Estimates, from a fitted model

For each compound: ML-estimated band gap [eV]; ML-estimated volume per atom [Å³ per atom]; ML-estimated thermal conductivity [W/(m K)]
Cu₂NiSnO₄ 1.82, 12.12, 4.60
Ag₃As₀.₇Sb₀.₃S₃ 1.98, 21.4, 0.273
K₂SnAu₃O₅ 2.16, 17.99, 1.83
H32PbC12N2O4 4.51, 8.87, 1.68
BaCaSeF 2.83, 25.0, 10.1
Mn0.77Co0.23PS3 2.48, 20.7, 3.88
Rb₂Pt₀.₉₉Pd₀.₀₁Br₄ 1.85, 36.8, 0.75
ErSb₂BrO₄ 2.34, 16.46, 1.78